Machine-learning estimates, not calculations

| formula | system | theory | result |
|---|---|---|---|
| m-ZrO2 | complex of Ga substituting for O and Hf substituting for Zr | estimated HSE06 | binding energy for Ga_O(+3) + Hf_Zr(0) → Ga_O–Hf_Zr(+3) 0.14 eV |
| rutile GeO2 | niobium substituting for germanium beside fluorine in place of one oxygen atom | ML-estimated HSE06 | complex binding energy for total charge 0 -0.2 eV |